Surrogate-model predictions for possibly hypothetical materials

We ran ML-r2SCAN on a (0001)-oriented surface of K2WO4 (dipotassium tungstate) (P-3m1, #164) and found that its ionization energy is 5.9 eV.

We ran ML-r2SCAN on the (100) surface of Ca2Zn3Cd7IrO15 (P-1) and found that its ionization energy is 5.0 eV.

When a (310)-oriented surface of BeAl2O4 (beryllium aluminum oxide) (Fd-3m, #227) is calculated with ML-r2SCAN, the ionization energy is 6.6 eV.

When a (100)-oriented surface of ZnSiP2 (zinc silicon phosphide) (C2/m, #12) is calculated with ML-r²SCAN+rVV10, the ionization energy is 5.2 eV.

We ran ML-r²SCAN+rVV10 on a (120)-oriented surface of CsVO3 (caesium metavanadate) (Pbcm, #57) and found that its ionization energy is 6.7 eV.

We ran ML-r²SCAN+rVV10 on a (11-1)-oriented surface of Rb3Sn3Pb2Br4Cl9 (Pm, #6) and found that its ionization energy is 5.9 eV.

We ran ML-r2SCAN on the (116) surface of ScIn3S6 (I41/amd) and found that its ionization energy is 6.3 eV.

When a (010)-oriented surface of Ag2Se4O9 (P-1, #2) is calculated with ML-r2SCAN, the ionization energy is 6.1 eV.